ML-r²SCAN+rVV10 gives Zn(0001) on Y-ended YB2(0001) (aluminium diboride structure) (remark: this method failed a lab check) a work of adhesion (limited to the metal's work of cohesion) of 1.15 J m⁻².

ML-r²SCAN+rVV10 gives NiAl(110) bonded to Ta2O5(111) (B-type pentoxide structure) (remark: this method failed a lab check) a Young–Dupré contact angle of 123 degrees.